ML-DD-r²SCANH with spin-orbit coupling predicts that SrGe(PO4)2 (C2/m) has an Eg^dir − Eg (DD-r2SCANH) of 0.189 eV.